According to ML-r2SCAN, tetragonal Sc2FeInC [P4/mmm] has a plasma frequency of 2.78 eV.